According to ML-r2SCAN+rVV10 with HSE06 band edges, a tetragonal Mo5Si3(110)/cubic ZnS(110) stack (remark: this method failed a lab check) has a barrier height Φ_Bn of 1.2 eV.
According to ML-r2SCAN with HSE06 band edges, Ni2P on Si(110) (remark: this method failed a lab check) has a barrier height Φ_Bn of 0.5 eV.
At the ML-DFT (PBEsol) level, Mn8SiNi5Sn4Pt6 (Pnma) shows a predicted band gap E_g of 0.0 eV.
At the ML-DFT (r2SCAN) level, YV6Ge6 (R3m) shows a plasma energy ħω_p (r2SCAN) of 1.8 eV.
According to ML-BEEF-vdW, on RPBE's structures, the (0001) surface of Rh4Pd2Pt (R-3m) has an OH adsorption energy (BEEF-vdW) of 0.8 eV.
At the ML-DFT (r2SCAN) level, LaGa2Pt (P321) shows a plasma energy ħω_p of 3.1 eV.
According to ML-DD-r2SCANH with spin-orbit coupling, RbPrSe2 (R-3m) (remark: 4f levels left out) has a predicted band gap E_g of 3.2 eV.
At the ML-DFT (r2SCAN) level, amorphous SiO2/HfO2 with an oxide layer of Nb, at 10.9×10¹⁴ cations/cm² (remark: a learned potential made the glass; this method failed a lab check; the HfO2 is largely crystalline) shows a threshold voltage shift of -0.24 V.